BaF2(111) [Fm-3m]/TeO3(01-12) [R-3c] interface | ML-r2SCAN+rVV10 (remark: this method failed a lab check) | work of separation W_sep 0.72 J m⁻²
HfH2(112) [I4/mmm]/Ca3VN3(100) [Cmcm] interface | ML-r2SCAN+rVV10 (remark: this method failed a lab check) | work of separation W_sep 1.55 J m⁻²
Fm-3m Ag(111) on R-3m Al4C3(0001) | ML-r2SCAN+rVV10 (remark: this method failed a lab check) | work of separation W_sep 0.98 J m⁻²
Cmc21 SrBi2Ta2O9(100) on Fm-3m CaF2(110) | ML-r2SCAN+rVV10 (remark: this method failed a lab check) | work of separation W_sep 0.81 J m⁻²
Fm-3m SnF3(110) on I4/mmm Ba2ZrS4(001) | ML-r2SCAN+rVV10 (remark: this method failed a lab check) | work of separation W_sep 0.65 J m⁻²
AlInP2(112) [P-4m2] [zincblende (110)]/GdGaO3(100) [Pnma] interface | ML-r2SCAN+rVV10 (remark: this method failed a lab check) | work of separation W_sep 1.58 J m⁻²
Ti6O(0001) [P-31c]/LaAlO3(01-12) [R-3c] interface, lattice match 3 | ML-r2SCAN+rVV10 (remark: this method failed a lab check) | work of separation W_sep 2.28 J m⁻²
IrSi(010) [Pnma]/Cu2ZnGeS4(001) [I-42m] interface | ML-r2SCAN+rVV10 (remark: this method failed a lab check) | work of separation W_sep 1.22 J m⁻²
Sb(01-15) [R-3m]/BaCa2Se2(100) [Pnma] interface | ML-r2SCAN+rVV10 (remark: this method failed a lab check) | work of separation W_sep 0.93 J m⁻²
LiF(100) [Fm-3m]/Ba3In2O6(001) [I4/mmm] interface | ML-r2SCAN+rVV10 (remark: this method failed a lab check) | work of separation W_sep 0.60 J m⁻²
WN(10-10) [P-6m2]/W5Si3(100) [I4/mcm] interface, lattice match 2 | ML-r2SCAN+rVV10 (remark: this method failed a lab check) | work of separation W_sep 2.00 J m⁻²
CuInTe2(001) [I-42d]/BaTe(100) [Fm-3m] interface | ML-r2SCAN+rVV10 (remark: this method failed a lab check) | work of separation W_sep 0.37 J m⁻²